## AcMn2GeN (space group Cmcm)
ML-HSE06 results
estimated E_gap: 0.00 eV

## Ag3Sb3O6(AsO4)2 (space group P21/c)
ML-HSE06 results
estimated E_gap: 1.81 eV

## BeSi2O5 (space group P2/c)
ML-HSE06 results
estimated E_gap: 7.63 eV

## Li2U6Cr3Cu4S21 (space group C2/c)
ML-HSE06 results
estimated E_gap: 1.14 eV

## CaNi2GaAs (space group I4mm)
ML-HSE06 results
estimated E_gap: 0.00 eV

## copper selenate (space group P-31c)
an ML model of an optimally tuned hybrid with spin-orbit coupling results
estimated E_gap: 4.31 eV

## Li2CdSnSe4 (space group I-4)
ML-HSE06 results
estimated E_gap: 2.46 eV

## Al2Ag2SnGeO8 (space group R-3m)
ML-HSE06 results
estimated E_gap: 2.83 eV

## MnMoSbO6 (space group P42nm)
ML-HSE06 results
estimated E_gap: 1.49 eV

## PbHg10AgTe4S8 (space group P1)
ML-HSE06 results
estimated E_gap: 0.00 eV

## Cs2PS5 (space group Cm)
ML-QSGW results
estimated E_gap: 4.70 eV

## K3U4Tl21O24 (space group P-3m1)
ML-HSE06 results
estimated E_gap: 2.13 eV

## NbW3Se2S4Cl5 (space group R3m)
ML-HSE06 results
estimated E_gap: 1.69 eV

## LiK3AlSbO6 (space group P312)
ML-HSE06 results
estimated E_gap: 4.99 eV

## Na2SnMnCl6 (space group R3)
ML-HSE06 results
estimated E_gap: 4.18 eV

## CaInYO4 (space group I4/m)
ML-HSE06 results
estimated E_gap: 4.06 eV

## MoSi2O7 (space group Cm)
ML-HSE06 results
estimated E_gap: 4.71 eV

## dihafnium nitride (space group P42/mnm)
ML-HSE06 results
estimated E_gap: 0.00 eV

## Al2SnS4 (space group I422)
ML-DD-RSH-CAM with spin-orbit coupling results
estimated E_gap: 2.49 eV

## K5NaLiNdF10 (space group P1)
ML-HSE06 results
remark: 4f levels left out
estimated E_gap: 8.39 eV

## YSb3Se6 (space group P21/c)
ML-HSE06 results
estimated E_gap: 1.47 eV

## Ca3Ge2As4 (space group P21/c)
ML-HSE06 results
estimated E_gap: 1.27 eV

## BaTi6O12 (space group I4/m)
ML-HSE06 results
estimated E_gap: 0.96 eV

## Sr2Ca2Ga3 (space group C2/m)
ML-HSE06 results
estimated E_gap: 0.00 eV